Ba2TaZn3 in Fmmm by ML-r2SCAN → reflectance (550 nm) 53.7 %
Lu2Ga9Co3Rh in C2 by ML-r2SCAN → reflectance (550 nm) 51.1 %
Li5Ni2Sn5Pd3 in F-43m by ML-r2SCAN → reflectance (550 nm) 50.3 %
Sr2SiNi3As3Pd4 in I-4m2 by ML-r2SCAN → reflectance (550 nm) 48.8 %
PtZn2 in Imma by ML-r2SCAN → reflectance (550 nm) 59.5 %
La9Zr3Sc2Os3Pd in Amm2 by ML-r2SCAN → reflectance (550 nm) 56.3 %
Pd2Ir4Ba in C2/m by ML-r2SCAN → reflectance (550 nm) 63.5 %
TaIrAs in P42/mcm by ML-r2SCAN → reflectance (550 nm) 50.3 %